ML-r2SCAN with HSE06 band edges gives an Al_Sn center in ordered Sn0.75Ge0.25O2 (Immm) (remark: further charges may be stable) a transition level ε(0/−1) measured down from the CBM of 2.0 eV.
ML-r2SCAN+rVV10 gives NaCo(SCN)4 (P2/m) a volume of 18 Å^3/atom.
ML-r2SCAN+U gives Cu8Ba7K8O15 (Pm) a bulk modulus of 46 GPa.
ML-r2SCAN and HSE06 gives NbCu3SeS3 (R3m) a refractive index n of 2.4.
ML-r2SCAN+U predicts that the (001) face of FeLaF5 (C2/c) has a predicted surface electronic gap of 3.0 eV.
ML-r2SCAN meta-GGA gives Zn13Li (Fm-3c) a volume-normalised absorption cross-section of a small spherical particle in water over 700–1350 nm of 2.1 μm²/μm³.
ML-r2SCAN meta-GGA predicts that Cu4SnSb (F-43m) has a cohesive energy per atom of 3.4 eV per atom.
ML-r2SCAN meta-GGA gives VTaCuS4 (Imma) a DOS at EF with SOC of 0.30 per eV per atom.